| Crystal | Space group | Method | Rms Fermi velocity [×10⁵ m/s] |
|---|---|---|---|
| NbLaSi₃ | P6₃/mmc, hexagonal | ML-DFT-r2SCAN | 4.2 |
| PdAlZr₂ | Pmmm, orthorhombic | ML-DFT-r2SCAN | 4.2 |
| In₂Pd₂RhLa₃Ge | Amm2, orthorhombic | ML-DFT-r2SCAN | 3.3 |
| Y₂Ge₃Mo₅N₈ | I4̄m2, tetragonal | ML-DFT-r2SCAN | 3.3 |
| SnIn₂Ni₂RhLa₃ | Amm2, orthorhombic | ML-DFT-r2SCAN | 3.0 |
| Ru₈Nb₆Ta₃Sc | Pnma, orthorhombic | ML-DFT-r2SCAN | 3.6 |
| AuVAl₃Ti₂Zr₃ | Cmcm, orthorhombic | ML-DFT-r2SCAN | 2.1 |
| AlCu₂Pd | Pmmn, orthorhombic | ML-DFT-r2SCAN | 9 |
| TiSnAlBi | Pmmm | ML-DFT-r2SCAN | 6.5 |
| PtRhRuTa | Pmmm, orthorhombic | ML-DFT-r2SCAN | 6.1 |
| Al₃Au₈Ba₃ | C2/m, monoclinic | ML-DFT-r2SCAN | 5.0 |
| Cu₃GaSb₂ | Pmmm, orthorhombic | ML-DFT-r2SCAN | 9 |
| TiGe₃N₅ | P6₃/mmc, hexagonal | ML-DFT-r2SCAN | 3.8 |
| GaFeY₂Si₂ | P4̄m2, tetragonal | ML-DFT-r2SCAN | 2.9 |
| GaAuSc | P6̄m2, hexagonal | ML-DFT-r2SCAN | 6.0 |
| Al₂Mg₃Y | Cmmm, orthorhombic | ML-DFT-r2SCAN | 6.7 |
| Zr5Ga2Fe2Re24Au28 | Pm | ML-DFT-r2SCAN | 2.8 |
| ordered Ag₃In₁.₅Al₀.₅ | P2₁/m, monoclinic | ML-DFT-r2SCAN | 10 |
| La2Ni4LiSb3 | P-4m2 | ML-DFT-r2SCAN | 3.7 |
| TiNb2Mo3 | Cmmm | ML-DFT-r2SCAN | 5.5 |
| AlCo₆Hf₅ | Immm, orthorhombic | ML-DFT-r2SCAN | 4.1 |
| Bi₄Ag₃MgBa₂ | P4̄m2, tetragonal | ML-r2SCAN+rVV10 | 11 |
| Au₆PtMn | C2/m, monoclinic | ML-DFT-r2SCAN | 8 |
| Ni₅HgP₂ | Immm, orthorhombic | ML-DFT-r2SCAN | 3.5 |
| Pt₆Ga₄Al₆BeZr₄ | C2/m, monoclinic | ML-DFT-r2SCAN | 4.4 |
| PtCr2Zn6 | Fmmm | ML-DFT-r2SCAN | 5.2 |
| Al₈V | I4/mmm, tetragonal | ML-DFT-r2SCAN | 4.7 |
| Ni₂Y₃Hf | P4mm, tetragonal | ML-DFT-r2SCAN | 3.1 |
| Rh₆Ru₆Ti₂LaSr | P4/mmm, tetragonal | ML-DFT-r2SCAN | 3.7 |
| Sc2Ti3Nb2Bi3 | P-4 | ML-r2SCAN+rVV10 | 1.9 |
| Ni₂CaBeP₂ | P3̄m1, trigonal | ML-DFT-r2SCAN | 5.2 |
| YMgHf4 | C2/m | ML-DFT-r2SCAN | 2.9 |